# Estimates from a network trained on simulations for possibly hypothetical materials (not first-principles results)

formula  space group  system  method  remark  result
monoclinic TlRbAuSi  P2₁/m  -  ML-r2SCAN+rVV10  -  formation energy -0.19 eV per atom
tetragonal Ti₃NbGa₂  P4/mmm  -  ML-r2SCAN meta-GGA  -  formation energy -0.37 eV per atom
triclinic Mg₃TeO₆  P1̄  -  ML-r2SCAN meta-GGA  -  optical dielectric constant calculated with r2SCAN 3.13
Zn₃Pd electrode on amorphous Al₂O₃  -  -  ML-r2SCAN meta-GGA  a learned potential made the glass; this method failed a lab check  effective work function 3.90 eV
monoclinic ordered Sr₃Sb₁.₅P₀.₅  P2₁/c  -  ML-r2SCAN+rVV10  -  effective mass of a hole (m*_h) 2.11 m_e
monoclinic KGdGeS₄  P2₁  potassium interstitial, in the growth that favours it most  ML-r2SCAN with HSE06 band edges  further charges may be stable  energy of defect formation with the Fermi level at the gap centre 1.21 eV
tetragonal VBa₂In₃  P4/mmm  -  ML-r2SCAN meta-GGA  -  ω_p 2.85 eV
MgRhAsO6  P-31c  (11-22) surface, from the bulk band edges  ML-HSE06 hybrid DFT  -  ionisation energy 7.68 eV
β-Al₀.₇₅In₀.₅Ga₀.₇₅O₃/β-Al₀.₂₅Ga₁.₇₅O₃ heterojunction on a (001) β-Al₀.₇₅Ga₁.₂₅O₃ substrate  -  -  an ML model of a dielectric-dependent hybrid + SOC  this method failed a lab check  electron barrier from the first layer into the second layer 0.24 eV
monoclinic Rb₄ThMo₄O₁₆  C2/c  thorium-site samarium  ML-r2SCAN with HSE06 band edges  further charges may be stable; 4f levels left out  acceptor level (0/−1) above E_v 1.39 eV
film of ZnF₂(110) [P4₂/mnm] on Y₂S₃(110) [Ia3̄]  -  -  ML-r2SCAN+rVV10 with HSE06 band edges  -  hole barrier from the film into the substrate -3.23 eV
orthorhombic Cr₅Al  Cmmm  -  ML-r2SCAN meta-GGA  -  ω_p 1.72 eV
La16AlCoRu2Rh4  Amm2  -  ML-r2SCAN meta-GGA  -  predicted band gap E_g 0.00 eV
trigonal Al₂SbTe (0001)  P3̄m1  -  ML-r2SCAN+rVV10  -  ionisation energy 4.70 eV
monoclinic Ti₄TaC₄  C2/m  -  ML-r2SCAN meta-GGA  -  ω_p 3.64 eV
Hf₃Ni electrode on amorphous HfSiO₄, with 4.5 interfacial O atoms per nm²  -  -  ML-r2SCAN meta-GGA  a learned potential made the glass  unrelaxed interfacial separation energy per unit area 2.61 J/m²
Au₃Ta electrode on amorphous SiO₂  -  -  ML-r2SCAN meta-GGA  a learned potential made the glass  unrelaxed interfacial separation energy per unit area 0.12 J/m²
CsHoS2  R-3m  -  ML-HSE06 hybrid DFT  -  ε_∞ 4.51
orthorhombic La₃BS₆  Cmc2₁  -  ML-r2SCAN meta-GGA  -  electron band mass 1.22 m_e
SrCaMgTe3  Cmcm  -  ML-r2SCAN+rVV10  -  effective mass of a hole (m*_h) 0.76 m_e
orthorhombic ZrTaO₄ (101)  C222₁  -  ML-r2SCAN meta-GGA  -  ionisation energy 3.90 eV
Sc2MoO6  P212121  neutral Sc vacancy, Sc-rich  ML-r2SCAN meta-GGA  -  formation energy E_f 12.58 eV
CdS0.8125Se0.1875/CdSe0.8125Te0.1875 on ZnTe(001)  -  -  ML-HSE06 + SOC  this method failed a lab check  electron barrier from the first layer into the second layer -0.03 eV
hexagonal Cu₆ZnSi (101̄1)  P6̄m2  -  ML-r2SCAN meta-GGA  -  electron work function 4.52 eV